Estimated by a model fitted to DFT

NaF(100) with a CaF<sub>2</sub>(110) overlayer | ML-estimated r2SCAN+rVV10 | work of separation: 0.55 J m-2
YZn(110) with a Cu<sub>3</sub>Al(001) overlayer | ML-estimated r2SCAN+rVV10 | work of separation: 2.77 J m-2
Pbcn V2C(111) on Im-3m Nb(100) | ML-estimated r2SCAN+rVV10 | work of separation: 4.6 J m-2
R-3m Ge4As2Te7(0001) on R-3m B(01-12) | ML-estimated r2SCAN+rVV10 | work of separation: 2.21 J m-2